Estimates for ideal, clean interfaces

Ag5SbS4(010)/Sr2NBr(10-14) by surrogate r2SCAN+rVV10 => work of separation 0.53 J/m²
Ag(001)/W2C(101) stack by surrogate r2SCAN+rVV10 (remark: this method has passed no lab check, and failed one on pairs that react) => work of separation 2.63 J/m²